Estimated by a model fitted to DFT

Q: What does ML-DFT-HSE06 give for the In–O complex (In_Al–O_i) in w-aluminum nitride (remark: shallow levels aren't counted)?
A: The (0/2−) thermodynamic transition level below the conduction band edge is 2.62 eV.

Task: estimate the ML-predicted DFT-HSE06 result for the Zn–Cu complex (Zn_Y–Cu_i) in cubic yttria (remark: shallow levels aren't counted).
Answer: (2+/+) thermodynamic transition level below the conduction band edge 4.8 eV